Predictions of a model fitted to DFT for materials that may not exist (not calculations).

[ML-r2SCAN] MgNb2Bi3AsO13 (P1): optical birefringence = 0.103
[ML-r2SCAN] In5Se4 (R-3m): crystal binding energy relative to isolated atoms = 3.00 eV/atom
[ML-r2SCAN+rVV10] C11H18Br4O5SZn (P-1): n-type DOS effective mass = 8.3 m0
[ML-r2SCAN+rVV10] amorphous As12Se73Te15 (remark: a learned potential made the glass): mean coordination number (MCN) = 2.1